MnIn7Te7F9 (P21); ML-r2SCAN + SOC; spin-splitting energy ΔE (CB): 4.0 meV
cesium potassium lithium sulfide (CsKLi2S2) (P4mm); ML-r2SCAN + SOC; spin-splitting energy ΔE (CB): 0.0 meV
Ag2MgBr3 (Fdd2); ML-r2SCAN + SOC; spin-splitting energy ΔE (CB): 0.1 meV
potassium sodium scandium iodide (KNaScI5) (C2/c); ML-r2SCAN + SOC; spin-splitting energy ΔE (CB): 0.0 meV
Gd4VO4Se4 (C2/m); ML-r2SCAN + SOC; spin-splitting energy ΔE (CB): 0.0 meV
Ag5BrF4 (I4/m); ML-r2SCAN + SOC; spin-splitting energy ΔE (CB): 0.0 meV
NbOBr3 (C2/m); ML-r2SCAN + SOC; spin-splitting energy ΔE (CB): 0.0 meV
Pb(SbF6)F (P-1); ML-r2SCAN + SOC; spin-splitting energy ΔE (CB): 0.0 meV
BaTi(NO4)2 (C2/m); ML-r2SCAN + SOC; spin-splitting energy ΔE (CB): 0.0 meV
Cs9KGeAu2Br2Cl8 (P-1); ML-r2SCAN + SOC; spin-splitting energy ΔE (CB): 0.0 meV
CsBeB3O6 (Pna21); ML-r2SCAN + SOC; spin-splitting energy ΔE (CB): 0.0 meV
K6Si11H6N6O3 (Cc); ML-r2SCAN + SOC; spin-splitting energy ΔE (CB): 0.0 meV